# Values estimated by a neural network for real and hypothetical materials

Formula, Symmetry, Case, Method, Remark, Result
tetragonal bismuth oxytelluride, I4/mmm, nitrogen substitutional on oxygen (N_O), "an ML model of the study of a defect (r2SCAN, against HSE06's band edges)", further charges may be stable, "defect's formation energy in mid-gap, under the growth that favours it 2.29 eV"
orthorhombic Ag8GeTe6, Pna21, "chlorine interstitial defect (Cl_i), defect formation energy minimized over growth conditions", ML-r2SCAN with HSE06 band edges, further charges may be stable, formation energy with Fermi level in mid gap 1.31 eV
tetragonal tin dioxide, P42/mnm, manganese substitutional on tin (Mn_Sn), "an ML model of the study of a defect (r2SCAN, against HSE06's band edges)", further charges may be stable, "defect's formation energy in mid-gap, under the growth that favours it 0.51 eV"
monoclinic KAgTeS3, P21/c, phosphorus substitutional on sulfur (P_S), "an ML model of the study of a defect (r2SCAN+rVV10, against HSE06's band edges, with one trapped carrier's self-interaction removed)", further charges may be stable, "defect's formation energy in mid-gap, under the growth that favours it 3.09 eV"
rhombohedral Mg4TeS3, R3m, "aluminum substitutional on magnesium (Al_Mg), defect formation energy minimized over growth conditions", ML-r2SCAN with HSE06 band edges, further charges may be stable, formation energy with Fermi level in mid gap 0.11 eV
tetragonal Hf3GeO8, I-42m, nickel interstitial defect (Ni_i), "an ML model of the study of a defect (r2SCAN, against HSE06's band edges)", further charges may be stable, "defect's formation energy in mid-gap, under the growth that favours it 3.47 eV"
monoclinic LiGeSeS, P21, "native germanium interstitial (Ge_i), defect formation energy minimized over growth conditions", ML-r2SCAN+rVV10 with HSE06 band edges, further charges may be stable, formation energy with Fermi level in mid gap 1.71 eV
monoclinic Be2GeSiN4, Pc, gallium substitutional on germanium (Ga_Ge), "an ML model of the study of a defect (r2SCAN, against HSE06's band edges)", further charges may be stable, "defect's formation energy in mid-gap, under the growth that favours it 0.08 eV"
MgF2, Pbcn, "Y on Mg's site, in the growth that favours it most", ML-r2SCAN with HSE06 band edges, further charges may be stable, formation energy with Fermi level in mid gap -1.44 eV
HgZn4Te5, I-4m2, "La on Hg's site, in the growth that favours it most", ML-r2SCAN with HSE06 band edges, further charges may be stable, formation energy with Fermi level in mid gap 1.87 eV
CdInSbTe, Pmn21, "interstitial Te, in the growth that favours it most", ML-r2SCAN with HSE06 band edges, further charges may be stable, formation energy with Fermi level in mid gap 1.85 eV
Ca3CoFeO6, C2/c, "Cu on Ca's site, in the growth that favours it most", ML-r2SCAN+rVV10 with HSE06 band edges, further charges may be stable, formation energy with Fermi level in mid gap 1.10 eV
triclinic MgC20N2F28, P-1, gold substitutional on magnesium (Au_Mg), "an ML model of the study of a defect (r2SCAN+rVV10, against HSE06's band edges)", further charges may be stable, "defect's formation energy in mid-gap, under the growth that favours it 0.55 eV"
PtSi3As2, P1, "O on As's site, in the growth that favours it most", ML-r2SCAN with HSE06 band edges, further charges may be stable, formation energy with Fermi level in mid gap 2.50 eV
KBiP2S6, P21, "Cl on S's site, in the growth that favours it most", ML-r2SCAN with HSE06 band edges, further charges may be stable, formation energy with Fermi level in mid gap 0.77 eV
sillenite-type Bi12GeO20, -, hydrogen interstitial defect (H_i), "an ML model of the study of a defect (r2SCAN, against HSE06's band edges, with one trapped carrier's self-interaction removed)", further charges may be stable, "defect's formation energy in mid-gap, under the growth that favours it 0.27 eV"
monoclinic As2O3(TeO3)2, P21/c, "molybdenum substitutional on arsenic (Mo_As), defect formation energy minimized over growth conditions", ML-r2SCAN+rVV10 with HSE06 band edges, further charges may be stable, formation energy with Fermi level in mid gap 0.31 eV
InGa3As4, P-43m, "O on As's site, in the growth that favours it most", ML-r2SCAN+rVV10 with HSE06 band edges, further charges may be stable, formation energy with Fermi level in mid gap 2.05 eV
hexagonal Sr3Ta6Si4O26, P-62m, "magnesium substitutional on strontium (Mg_Sr), defect formation energy minimized over growth conditions", ML-r2SCAN with HSE06 band edges, further charges may be stable, formation energy with Fermi level in mid gap 1.37 eV
Ca6SnSe2S5, Cc, "Se vacancy, in the growth that favours it most", ML-r2SCAN+rVV10 with HSE06 band edges, further charges may be stable, formation energy with Fermi level in mid gap 2.50 eV
orthorhombic magnesium orthosilicate, Pbca, manganese substitutional on magnesium (Mn_Mg), "an ML model of the study of a defect (r2SCAN, against HSE06's band edges, with one trapped carrier's self-interaction removed)", further charges may be stable, "defect's formation energy in mid-gap, under the growth that favours it 0.01 eV"
trigonal potassium fluorosilicate, P-3m1, "fluorine vacancy (V_F), defect formation energy minimized over growth conditions", ML-r2SCAN with HSE06 band edges, further charges may be stable, formation energy with Fermi level in mid gap 0.06 eV
BaZnO2, P3121, "N on O's site, in the growth that favours it most", ML-r2SCAN with HSE06 band edges, further charges may be stable, formation energy with Fermi level in mid gap 2.46 eV
AgSc3As2Te2, P-4m2, "Te on Sc's site, in the growth that favours it most", ML-r2SCAN+rVV10 with HSE06 band edges, further charges may be stable, formation energy with Fermi level in mid gap 1.98 eV